Surrogate-model predictions

{"formula": "α-quartz germania", "case": "Cu_Ge–As_Ge center", "xc": "estimated HSE06", "binding energy (positive if they attract) (As_Ge(+1) + Cu_Ge(0) → As_Ge–Cu_Ge(+1)) [eV]": 0.58}
{"formula": "monoclinic HfO2", "sg": "P21/c", "case": "N on O's site next to interstitial Cr", "xc": "estimated HSE06", "binding energy (positive if they attract) (N_O(-1) + Cr_i(-1) → N_O–Cr_i(-2)) [eV]": -0.06}
{"formula": "bixbyite In2O3", "sg": "Ia-3", "case": "Hf on In's site next to S on O's site", "xc": "ML-predicted HSE06", "binding energy (positive if they attract) (Hf_In(+1) + S_O(0) → Hf_In–S_O(+1)) [eV]": -0.27}
{"formula": "m-zirconium dioxide", "case": "Lu_Zr–Ag_Zr center", "xc": "estimated HSE06", "binding energy (positive if they attract) (between neutral defects) [eV]": 0.85}
{"formula": "alpha-aluminum oxide", "sg": "R-3c", "case": "O_i–Cu_i center", "xc": "estimated HSE06", "binding energy (positive if they attract) (Cu_i(+2) + O_i(+1) → Cu_i–O_i(+3)) [eV]": -0.05}
{"formula": "4H-silicon carbide", "case": "Na_i–H_i center", "xc": "estimated HSE06", "binding energy (positive if they attract) (H_i(-1) + Na_i(+1) → H_i–Na_i(0)) [eV]": 0.9}
{"formula": "beta-Ga2O3", "sg": "C2/m", "case": "Mo on Ga's site next to interstitial Ni", "xc": "ML-estimated HSE06", "binding energy (positive if they attract) (Mo_Ga(+1) + Ni_i(+1) → Mo_Ga–Ni_i(+2)) [eV]": -0.27}
{"formula": "cubic diamond (carbon)", "case": "N_C–Cu_C center", "xc": "estimated HSE06", "binding energy (positive if they attract) (between neutral defects) [eV]": 5.16}
{"formula": "rhombohedral LaAlO3", "sg": "R-3c", "case": "As on Al's site next to Ti on La's site", "xc": "ML-HSE06", "binding energy (positive if they attract) (As_Al(-2) + Ti_La(-1) → As_Al–Ti_La(-3)) [eV]": 0.38}
{"formula": "diamond-cubic Ge", "sg": "Fd-3m", "case": "interstitial Be next to interstitial Cl", "xc": "ML-HSE06", "binding energy (positive if they attract) (Fermi level at the conduction band's bottom) [eV]": 1.02}
{"formula": "B4 zinc(II) oxide", "case": "P_Zn–C_O center", "xc": "estimated HSE06", "binding energy (positive if they attract) (between neutral defects) [eV]": 2.53}
{"formula": "A-type lanthana", "case": "Vac_O–Se_O center", "xc": "ML-predicted HSE06", "binding energy (positive if they attract) (Se_O(-1) + v_O(-2) → Se_O–v_O(-3)) [eV]": 0.57}